Estimates from a network trained on simulations for real and hypothetical materials (not first-principles results):

When P63/mmc Ti3Al(0001) on Fm-3m Ba2MgWO6(100) is calculated with ML-r²SCAN+rVV10 with HSE06 band edges (remark: this method failed a lab check), the ΦBn is 0.46 eV.

We ran ML-r²SCAN on the Pt(Hf) alloy at 600 K and found that its Gibbs free energy of grain boundary segregation is -0.05 eV.

When nickel(111)/yttrium disilicate (111) (thortveitite structure) is calculated with ML-r²SCAN+rVV10 with HSE06 band edges, the ΦBn is 2.54 eV.

We ran ML-r²SCAN on Ce₁₀Gd₂Ti₄As₂O₂₇ (P-1) and found that its rigidity modulus is 64 GPa.

When the (001) surface of RbNa9Er4Cl22 (P-1) (from the bulk band edges) is calculated with ML-r²SCAN+rVV10 (remark: 4f levels left out), the IP is 7.22 eV.

When Y2CClF (P21/c) is calculated with ML-r²SCAN+rVV10 (remark: without LO-TO splitting), the top zone-centre optical mode is 636 cm^-1.

We ran ML-HSE06 on a gallium antisite on the nitrogen site in Zn₂GaSbN₄ (Pc) (remark: further charges may be stable) and found that its transition level ε(+/0) measured from the VBM is 1.60 eV.

When 1L palladium disulfide on a niobium carbide (100) electrode is calculated with ML-r²SCAN+rVV10, the work per unit area to rigidly separate the interface is 0.99 J/m².

When selenium replacing phosphorus in CdSbP (C2) is calculated with ML-HSE06 (remark: further charges may be stable), the acceptor ionization energy (0/−) is 0.84 eV.

When Ta₂VSe₂S₄ (R3m) is calculated with ML-r²SCAN+rVV10, the intraband plasma frequency is 1.46 eV.

We ran ML-r²SCAN+rVV10 on Ca₈PdAs₅ (I-4) and found that its formation energy is -1.26 eV/atom.

We ran ML-r²SCAN+U and HSE06 on Ca₂SiMoW₂O₉ (P2₁/c) and found that its high-frequency relative permittivity is 5.14.